Estimated by a model fitted to DFT

estimated r²SCAN+rVV10 run on V2C(010)/NiSi(011) stack finished: work of separation = 4.02 J/m²
estimated r²SCAN+rVV10 run on Fm-3m Ni(110) on R32 Ni3Se2(11-20) finished: work of separation = 3.56 J/m²
estimated r²SCAN+rVV10 run on Fm-3m Fe3Al(100) on Pm-3m LaMg(100) finished: work of separation = 2.5 J/m²
estimated r²SCAN+rVV10 run on Fm-3m Co(100) on P63/mmc Ti(10-10) finished: work of separation = 5.43 J/m²
estimated r²SCAN+rVV10 run on WC(10-11)/Al(110) stack finished: work of separation = 3.52 J/m²
estimated r²SCAN+rVV10 run on V2AlC(0001)/AlF3(0001) stack (remark: this method failed a lab check: work of separation) finished: work of separation = 1.86 J/m²
estimated r²SCAN+rVV10 run on Mg4Ta2O9(0001)/SiO2(101) (I-42d) stack finished: work of separation = 1.49 J/m²
estimated r²SCAN+rVV10 run on P-31m SrSb2O6(10-12) on I4/mmm Sr2ZnN2(001) finished: work of separation = 1.37 J/m²
estimated r²SCAN+rVV10 run on DyH2(111)/fcc Co(100) stack finished: work of separation = 2.49 J/m²
estimated r²SCAN+rVV10 run on Ga(010) on an Al-terminated 211 MAX-structured Nb2AlC(0001) substrate (remark: this method has passed no lab check, and failed one on pairs that react) finished: work of separation = 2.35 J/m²
estimated r²SCAN+rVV10 run on ZnPdF6(0001)/Cr2O3(0001) stack finished: work of separation = 1.52 J/m²
estimated r²SCAN+rVV10 run on TmTl(110)/Ta3AlC2(0001) stack finished: work of separation = 3.13 J/m²